Q: What does ML-r2SCAN give for Si(110) covered by W₂B, with S segregated at the interface?
A: The interface energy is 1.32 J/m².

Task: estimate the ML-r2SCAN result for ZnTe(001) covered by Ti₂Ga.
Answer: interface energy 0.62 J/m²

Q: What does ML-r2SCAN give for GaSb(110) covered by ErS?
A: The interface energy is 0.41 J/m².

Q: What does ML-r2SCAN give for α-Ga₂O₃(0001) covered by PdGa₅?
A: The interface energy is 0.82 J/m².

Q: What does ML-r2SCAN give for Ga₂AsP(001) covered by ScB₂?
A: The interface energy is 0.75 J/m².

Q: What does ML-r2SCAN give for Si(110) covered by RhO₂, with Ga segregated at the interface?
A: The interface energy is -6.00 J/m².

Q: What does ML-r2SCAN give for Mo2N on InGaAs2(001)?
A: The interface energy is 1.06 J/m².

Q: What does ML-r2SCAN give for BAs(110) covered by InBi?
A: The interface energy is 1.06 J/m².

Task: estimate the ML-r2SCAN result for diamond(001) covered by Mo₃Si.
Answer: interface energy 4.33 J/m²

Task: estimate the ML-r2SCAN result for InAs(110) covered by FeB₄.
Answer: interface energy 1.80 J/m²

Task: estimate the ML-r2SCAN result for CdS(101̄0) covered by Mo₃Si.
Answer: interface energy 1.38 J/m²

Task: estimate the ML-r2SCAN result for Y5Ge3 on Ga2AsSb(001).
Answer: interface energy -0.79 J/m²

Task: estimate the ML-r2SCAN result for O-terminated diamond(111) covered by V₃Si.
Answer: interface energy -4.58 J/m²

Q: What does ML-r2SCAN give for Si(110) covered by Nb₃Ga₂?
A: The interface energy is 0.73 J/m².

Q: What does ML-r2SCAN give for CdS(101̄0) covered by Hf?
A: The interface energy is -1.17 J/m².

Q: What does ML-r2SCAN give for AuCu on InGaAs2(001)?
A: The interface energy is 0.70 J/m².

Task: estimate the ML-r2SCAN result for Ga₂AsP(110) covered by MgLa.
Answer: interface energy -1.94 J/m²

Q: What does ML-r2SCAN give for Pd3Pb on AlGaN2(0001)?
A: The interface energy is 1.31 J/m².

Q: What does ML-r2SCAN give for AlGaN₂(101̄0) covered by Nb₃Ir?
A: The interface energy is 1.51 J/m².

Q: What does ML-r2SCAN give for InP(001) covered by Zr₂Si?
A: The interface energy is -0.24 J/m².

Task: estimate the ML-r2SCAN result for CuAl2 on GaN(10-10).
Answer: interface energy -0.04 J/m²

Task: estimate the ML-r2SCAN result for Ir on InGaAs2(001).
Answer: interface energy 1.05 J/m²

Q: What does ML-r2SCAN give for CdZnTe₂(001) covered by NbC?
A: The interface energy is 0.97 J/m².

Q: What does ML-r2SCAN give for AlGaN₂(0001) covered by Sc?
A: The interface energy is -4.34 J/m².